Estimates, from a fitted model

# ML-estimated fundamental band gap [eV]; ML-estimated melting temperature [K]; ML-estimated compression modulus [GPa]; ML-estimated thermal conductivity [W/(m K)]; ML-estimated volume per atom [Å³ per atom]
RbSn$_{0.04}$Ge$_{0.96}$Br$_3$: 2.51, 625, 12.9, 0.481, 35.0
Be3Bi2Si6O18: 4.92, 1535, 106, 2.84, 12.33
Pd$_{0.06}$Cu$_{5.94}$PS$_5$Br: 2.10, 1116, 72, 0.89, 17.65
BTeO3F: 4.59, 826, 32.5, 2.33, 12.71
PbBr$_4$ (lead tetrabromide): 2.12, 394, 11.3, 0.55, 36.1
Eu$_{0.02}$Y$_{1.98}$SeO$_2$: 3.64, 2297, 113, 6.6, 17.18
orthorhombic Ba$_2$AlGaSe$_5$ (Cmc2$_1$): 2.61, 1339, 38.2, 0.70, 28.6
C$_4$H$_{19}$Cu$_{1.52}$Cs$_{17.48}$Hg$_7$N$_4$Se$_{19}$: 1.70, 672, 15.7, 0.51, 25.8
Ca$_2$Mg(AlO$_3$)$_2$: 6.78, 1942, 132, 3.50, 11.55
Y$_2$NiMn$_{0.85}$Cd$_{0.15}$O$_6$: 1.71, 1876, 184, 2.51, 11.00
Sm$_4$Ge$_3$S$_{12}$: 2.54, 1397, 54, 1.20, 22.8
NbSbCl$_{0.2}$F$_{9.8}$: 5.49, 387, 12.4, 1.22, 15.88
Ag2Ga2ZrS6: 2.13, 1218, 46.5, 0.72, 21.2
Cs2RuCl6: 1.66, 750, 11.8, 0.73, 29.6
Ge0.89Si0.11Te2: 0.45, 761, 22.4, 1.28, 31.9
tetragonal FeSe$_{0.4815}$S$_{0.4815}$ (P4/nmm): 0.93, 1260, 34.4, 5.3, 18.21
TiTlCu$_3$Se$_4$: 1.50, 1114, 41.8, 0.95, 22.7
Na$_2$Li$_6$Hg$_7$As$_4$: 0.37, 840, 39.9, 0.90, 20.0
Ag2GaInSe3.84S0.16: 1.56, 1124, 48.2, 0.63, 25.7
CH6I4O3Sb: 1.95, 474, 11.5, 0.87, 19.81
cubic Si$_{0.3}$Ge$_{2.7}$N$_4$ (Fd$\bar{3}$m): 3.26, 1570, 247, 22.2, 9.82
Pr$_{0.15}$Nd$_{1.85}$O$_3$: 4.80, 2368, 137, 2.19, 16.14
orthorhombic LiCd$_2$GaSe$_4$ (Pmn2$_1$): 2.41, 1248, 47.5, 2.49, 25.5
Pb0.91Sn0.09Te: 0.22, 1150, 41.3, 1.64, 33.0